Neural-network predictions for possibly hypothetical materials (not first-principles results):

ML-r2SCAN with spin–orbit coupling run on orthorhombic Al1 La3 S6 (Cmc21) finished: spin splitting ΔCB = 0.1 meV
ML-r2SCAN with spin–orbit coupling run on monoclinic C2H3K2O5P (P21/c) finished: spin splitting ΔCB = 0.0 meV
ML-r2SCAN with spin–orbit coupling run on RbHfO(AsO4) (Pna21) finished: spin splitting ΔCB = 0.0 meV
ML-r2SCAN with spin–orbit coupling run on monoclinic Hf1 Na2 O7 Pb1 Sr2 (P2/m) finished: spin splitting ΔCB = 0.0 meV